Machine-learned estimates follow: all values approximate what the named method would give, and none is a calculation or measurement. Some random noise has been added.

Turning to a film of Sr(111) on TiAl-ended Ti3AlC(001) (antiperovskite structure) with a sheet density of 6.5e14 H atoms per cm² at the interface (remark: not checked against measurements), the ML-r2SCAN film-substrate work of separation (including relaxation, with the impurity remaining on the surface where it is more stable) amounts to 1.16 J/m².
The binding energy (neutral pair relative to its separate neutral parts, positive if bound) for SiGe (F-43m) with Zr occupying one Ge site sitting right next to the Fe interstitial, according to ML-HSE06, is 2.0 eV.
Within the ML-HSE06 approximation, the binding energy (cost of moving the two defects far apart, all species neutral) for F at a site normally held by S and one Al atom in place of a host W atom side by side in monolayer WS2 takes the value 2.5 eV.
The pair binding energy (energy of the isolated neutral defects minus that of the neutral pair) that ML-HSE06 assigns to substitutional Cr with the Li_Ge substitutional defect as its nearest neighbour in Ge is 1.3 eV.
Turning to interstitial Zn attached to the vacancy-centred Al4V cluster in Ge, the ML-HSE06 neutral-interstitial binding energy amounts to 2.39 eV.
With exchange and correlation described by ML-r2SCAN, the interfacial segregation energy (energy at the preferred interface site, taking the semiconductor interior as zero) for a single Pt interstitial at the junction of Mg and Si(001) (remark: an idealized interface) is about -2.6 eV.
This section concerns SiGe, ordered as zinc blende (the real alloy is random) with As occupying one Si site sitting right next to the Ta_i defect, whose binding energy (separated minus paired, all defects neutral) in ML-HSE06 is 0.06 eV.
What does ML-r2SCAN+rVV10 give for the separation energy per unit area (after relaxation, impurity kept on the side that minimizes the energy) of the Ir(001)/YVO4(100) (zircon structure) interface with 1.3e15 Cl atoms per square centimetre (remark: this method failed a lab check: a work of adhesion's change between two substrates)? 0.45 J/m².
With the ML-r2SCAN functional, the segregation energy for N at a site normally held by Ge at the interface between Ni2Si and Ge(001) (remark: an idealized interface) works out to -1.2 eV.
Question: For an interface holding O at an areal density of 2.1 nm^-2 between Bi(0001) and MnP-type NiSi(210) (remark: this method has passed no lab check, and failed one on pairs that react), what is the work of separation after relaxation in ML-r2SCAN+rVV10? Answer: 1.1 J/m2.
If you need the interstitial detachment energy (cost of moving the added interstitial far from the cluster, all species neutral) for the vacancy-dopant cluster Te4V in silicon with a single Sc interstitial attached, ML-HSE06 gives 0.6 eV.
The ML-HSE06 number for the total binding energy (energy released on assembling the neutral cluster from isolated neutral defects) of a vacancy whose nearest neighbours include two B and one Al in Si is 2.7 eV.
